{"compound": "BaOS", "space_group": "Cmcm, #63", "method": "ML-r²SCAN and r²SCAN+rVV10", "static dielectric constant ε0": 10.8}
{"compound": "Sr2Cu(TaO4)2", "space_group": "C2/m, #12", "method": "ML-r²SCAN and HSE06", "static dielectric constant ε0": 16.6}
{"compound": "Al3O4Br", "space_group": "Cmcm", "method": "ML-r2SCAN meta-GGA", "static dielectric constant ε0": 8.3}
{"compound": "CdBr2", "space_group": "P42/nmc, #137", "method": "ML-r²SCAN and r²SCAN+rVV10", "static dielectric constant ε0": 6.7}
{"compound": "Na3AlAs2", "space_group": "Ibam, #72", "method": "ML-HSEsol", "static dielectric constant ε0": 14.7}
{"compound": "Mg3(AsO4)2", "space_group": "Cmce, #64", "method": "ML-r²SCAN+U and HSE06", "static dielectric constant ε0": 7.2}
{"compound": "Sr4HfTi3Si4O20", "space_group": "P-1, #2", "method": "ML-PBE0", "static dielectric constant ε0": 23.4}
{"compound": "Li2CaTa2O7", "space_group": "I4/mmm, #139", "method": "ML-r2SCAN meta-GGA", "static dielectric constant ε0": 69}
{"compound": "BaCa2Sb2", "space_group": "P-3m1", "method": "ML-r²SCAN and r²SCAN+rVV10", "static dielectric constant ε0": 12.5}
{"compound": "LiMnRhO4", "space_group": "P3121, #152", "method": "ML-r²SCAN+U and HSE06", "static dielectric constant ε0": 11.5}
{"compound": "YHgF5", "space_group": "P-1, #2", "method": "ML-r2SCAN meta-GGA", "static dielectric constant ε0": 10.0}
{"compound": "MnFe(BO3)2", "space_group": "P21212, #18", "method": "ML-r²SCAN and HSE06", "static dielectric constant ε0": 11.7}
{"compound": "Ag2SiSeS2", "space_group": "Cmc21", "method": "ML-r²SCAN and r²SCAN+rVV10", "static dielectric constant ε0": 9.5}
{"compound": "C4H10F2FeN2", "space_group": "C2/c, #15", "method": "ML-r²SCAN+rVV10 and HSE06", "static dielectric constant ε0": 4.18}
{"compound": "NdWN3", "space_group": "Pna21, #33", "method": "ML-B3LYP", "static dielectric constant ε0": 61.5}
{"compound": "NH4MgPO4", "space_group": "Pna21, #33", "method": "ML-r2SCAN meta-GGA", "static dielectric constant ε0": 6.02}
{"compound": "Sr3HoSc3MoO12", "space_group": "R-3, #148", "method": "ML-r2SCAN meta-GGA", "static dielectric constant ε0": 40.4}
{"compound": "GeV2O7", "space_group": "P1, #1", "method": "ML-r²SCAN+U", "static dielectric constant ε0": 18.7}
{"compound": "LaGaTeO6", "space_group": "P-31c, #163", "method": "ML-r2SCAN meta-GGA", "static dielectric constant ε0": 14.2}
{"compound": "C10H10N4O2", "space_group": "C2/c, #15", "method": "ML-PBEsol+U", "static dielectric constant ε0": 4.27}
{"compound": "NbSb2Au3O12", "space_group": "P-43m, #215", "method": "ML-r²SCAN+U and HSE06", "static dielectric constant ε0": 11.2}
{"compound": "SrCoSbO5", "space_group": "P21/c, #14", "method": "ML-r2SCAN meta-GGA", "static dielectric constant ε0": 13.0}
{"compound": "C15H18ClNO2", "space_group": "P-1, #2", "method": "ML-r2SCAN meta-GGA", "static dielectric constant ε0": 3.84}
{"compound": "MgGeN2", "space_group": "Pna21", "method": "ML-r2SCAN meta-GGA", "static dielectric constant ε0": 8.6}
{"compound": "BiMgSe2I", "space_group": "C2/m, #12", "method": "ML-r²SCAN+rVV10 and PBEsol+U", "static dielectric constant ε0": 27.2}
{"compound": "Gd2Be3W2O12", "space_group": "I41/acd, #142", "method": "ML-r²SCAN, with HSE06's ε∞", "static dielectric constant ε0": 19.5}
{"compound": "FrWCl6", "space_group": "Ibam, #72", "method": "ML-r²SCAN+U+rVV10 and HSE06", "static dielectric constant ε0": 6.22}
{"compound": "Na2Mg3Te4", "space_group": "Cm, #8", "method": "ML-r²SCAN+rVV10", "static dielectric constant ε0": 9.6}
{"compound": "Al2AsPO8", "space_group": "F-43m, #216", "method": "ML-r2SCAN meta-GGA", "static dielectric constant ε0": 4.86}
{"compound": "Hg3AsSe4O", "space_group": "P63mc, #186", "method": "ML-r²SCAN and r²SCAN+rVV10", "static dielectric constant ε0": 15.1}
{"compound": "HfSn3O8", "space_group": "Pmn21", "method": "ML-r²SCAN+U and HSE06", "static dielectric constant ε0": 13.1}
{"compound": "Zn2(TeO3)F2", "space_group": "Pna21, #33", "method": "ML-r2SCAN meta-GGA", "static dielectric constant ε0": 10.3}